Surrogate-model predictions

ML-HSE06 predicts that a nearest-neighbor pair of an oxygen atom at an interstitial site and boron at a hafnium site in monoclinic HfO2 in P21/c (remark: shallow levels aren't counted) has a transition level above valence band (+1/0) of 1.32 eV.

ML-predicted HSE06 gives Nb on Zr's site next to Ta on Si's site in zircon, ZrSiO4 (remark: shallow levels aren't counted) a (+1/0) level measured from the valence band maximum of 4.95 eV.

surrogate HSE06 gives the As-on-Si substitution immediately neighbouring an empty C lattice site in 3C-SiC (remark: shallow levels aren't counted) a transition level above valence band (+3/+2) of 0.77 eV.

surrogate HSE06 predicts that the Mg_Al-Sn_Al pair in α-Al2O3 (remark: shallow levels aren't counted) has a location of ε(+1/0) above the valence band edge of 0.27 eV.